Surrogate-model predictions for known or invented materials

Gd2RuSi2 (C2/m)
functional: ML-DFT (r2SCAN)
modulus of rigidity (G): 60 GPa

KNbTe2 (R3m)
functional: ML-r²SCAN+rVV10
modulus of rigidity (G): 30.0 GPa

Ca2Mg2Cu3Zn12 (R-3m)
functional: ML-DFT (r2SCAN)
modulus of rigidity (G): 45.9 GPa

Bi4IrO9 (R-3c)
functional: ML-r²SCAN+rVV10
modulus of rigidity (G): 34.3 GPa

NaScO2 (Pnma)
functional: ML-DFT (r2SCAN)
modulus of rigidity (G): 70 GPa

HfV2C3 (P4/nmm)
functional: ML-DFT (r2SCAN)
modulus of rigidity (G): 200 GPa

ZrFe12Si4H4 (Cm)
functional: ML-DFT (r2SCAN)
modulus of rigidity (G): 80 GPa

LaTmS3 (P21/m)
functional: ML-DFT (r2SCAN)
modulus of rigidity (G): 38.2 GPa